Machine-learning estimates, not calculations

{"compound": "Pm-3m Cu3Au(100)/P6/mmm NbB2(0001) interface", "method": "ML-predicted r²SCAN+rVV10", "work of separation per unit area [J/m^2]": 4.49}
{"compound": "P63/mmc Be(10-10)/Pm-3m LaZn(100) interface", "method": "ML-predicted r²SCAN+rVV10", "work of separation per unit area [J/m^2]": 2.86}
{"compound": "Fd-3m LaMg2(100) on Pm-3m NbO(100)", "method": "ML-predicted r²SCAN+rVV10", "work of separation per unit area [J/m^2]": 2.38}
{"compound": "Fm-3m Al(111)/Pm-3m BaMoO3(111) interface", "method": "ML-predicted r²SCAN+rVV10", "work of separation per unit area [J/m^2]": 2.39}